Learned estimates of DFT results for real and hypothetical materials (not simulated directly).

| crystal | symmetry | method | bulk modulus K [GPa] |
|---|---|---|---|
| ScSn6BiP2Pd2 | P21/m | ML-r2SCAN | 67 |
| Br₉Nb₂Se₄Tl₅ | Immm, No. 71 | ML-r2SCAN+rVV10 | 22 |
| NbO₆SnSr₂ | P4/mmm, No. 123 | ML-r2SCAN | 168 |
| C₁₀H₆Cl₆HgN₂ | P4̄b2, No. 117 | ML-r2SCAN+rVV10 | 14 |
| BaBi₂PdPt | P2₁/m, No. 11 | ML-r2SCAN+rVV10 | 81 |
| LiTa4Te8 | C2/m | ML-r2SCAN+rVV10 | 42 |
| In₃Pt | Cm, No. 8 | ML-r2SCAN | 80 |
| CsCuGe₁₀O₂₁ | P3̄m1, No. 164 | ML-r2SCAN+rVV10 | 84 |